These notes report only estimates from a machine-learned model of what the named methods would give, not calculations or measurements. Some random noise has been added.

ML-predicted HSE06 | a complex of the O_i defect and a substitutional H atom at nearest-neighbour separation in germanium (remark: all defects neutral) | pairwise binding energy | 1.2 eV
The entry for a cluster of four C substituted next to a vacancy in germanium with an extra Cl atom between lattice sites attached (remark: all defects neutral) records the ML-predicted HSE06 interstitial trapping energy as 3.6 eV.
At the ML-predicted HSE06 level, the complex binding energy (sum of the two neutral formation energies minus that of the neutral pair) for one Cl atom in place of a host Ge atom immediately neighbouring the Ca-on-Ge substitution in Ge (Fd-3m) is 2.93 eV.
As for the Pd_i defect attached to the dopant-decorated vacancy Se2V in Si (Fd-3m), the sequential binding energy (energy with which the preformed neutral cluster holds one further neutral interstitial) with ML-predicted HSE06 comes out at 2.7 eV.
Next is the complex formed when the Fe_i defect joins the Be4V cluster in silicon (remark: all defects neutral), where ML-predicted HSE06 puts the binding energy of the added interstitial at about 2.5 eV.
Going by ML-predicted HSE06, the sequential binding energy (energy with which the preformed neutral cluster holds one further neutral interstitial) for the complex formed when a single Ag interstitial joins the Ga3V cluster in germanium should be about 3.40 eV.
With the ML-predicted HSE06 functional, the pair stabilization energy (energy saved by combining two neutral defects into a neutral complex) for Ca occupying one Si site paired with one B atom in place of a host Si atom at nearest-neighbour distance in SiGe, ordered as zinc blende (the real alloy is random) works out to about 0.7 eV.
Our ML-predicted HSE06 estimate of the neutral complex binding energy for a substitutional Co atom and the W_i defect on neighbouring sites in Ge is 2.6 eV.
The neutral complex binding energy that ML-predicted HSE06 assigns to one Na atom in an interstitial position paired with a single Na atom replacing Ge at nearest-neighbour distance in germanium is 1.6 eV.
